Machine-learning estimates for real and hypothetical materials (not simulated directly).

With ML-r2SCAN+rVV10, we obtain for V(110) on Zr-ended ZrB2(0001) (aluminium diboride structure) (remark: this method failed a lab check) an ideal work of separation (W_sep) of 4.47 J m⁻².

With ML-r2SCAN with HSE06's shift, we obtain for amorphous AsSbSe (atomic ratio As:Sb:Se = 11:30:59) (remark: a learned potential made the glass; this method failed a lab check) a predicted Tauc bandgap E_g of 1.36 eV.

With ML-r2SCAN+rVV10, we obtain for Y14Te12IrSO4 (space group Pnma, No. 62) a ħω_p of 1.21 eV.

Calculations on SrMgO3 (space group P6_3mc, No. 186) with ML-HSE06 yield an ε_inf of 3.06.

With ML-r2SCAN, we obtain for InGaF4(100) (space group Pnma, No. 62) an E_vac − E_VBM of 5.57 eV.

Calculations on Sc2AlCrFe4 (space group P2_1, No. 4) with ML-r2SCAN yield a G-modulus of 57 GPa.

With ML-r2SCAN+rVV10, we obtain for the zirconium silicon selenide/1L hafnium disulfide junction an unrelaxed separation energy per unit area of 0.25 J m⁻².

Calculations on amorphous Al21.4B16.7Si1.6O60.3 with ML-r2SCAN with HSE06's shift (remark: a learned potential made the glass; this method failed a lab check) yield a predicted Tauc bandgap E_g of 6.58 eV.